Formula	Space group	Case	Theory	Remark	Result
SnTe4RuOF10	P-1	-	ML-r2SCAN+rVV10	-	hole mass 6.7 m_e
Ba2GeSe4	Ama2	F on Se's site, in the growth that favours it most	ML-r2SCAN+rVV10 with HSE06 band edges	further charges may be stable	formation energy with Fermi level in mid gap 1.34 eV
junction between Al<sub>0.9375</sub>Ga<sub>0.0625</sub>As<sub>0.375</sub>P<sub>0.625</sub> and In<sub>0.125</sub>Al<sub>0.4375</sub>Ga<sub>0.4375</sub>Sb grown on GaAs(001)	-	-	ML-HSE06 + spin-orbit coupling	this method failed a lab check	hole barrier from the first layer into the second -1.71 eV
Na<sub>3</sub>Ga<sub>3</sub>W<sub>2</sub>O<sub>12</sub>	Ia-3d	-	ML-r2SCAN+U	-	mean electron effective mass 1.28 electron masses
HgCaO<sub>2</sub>	R-3m	hydrogen interstitial (H<sub>i</sub>)	ML-r2SCAN with HSE06 band edges	further charges may be stable	transition level above valence band (+1/0) 2.64 eV
CaCuF4	P21/c	-	ML-r2SCAN+U and HSE06	-	static dielectric constant 7.4
HoNbZr<sub>4</sub>	P6/mmm	-	ML-r²SCAN	-	resistivity at 300 K 61 μΩ cm
orthorhombic LaGaO<sub>3</sub>(100) covered by rock-salt MgO(100)	-	-	ML-r2SCAN+rVV10	this method failed a lab check	work of separation 0.92 J/m²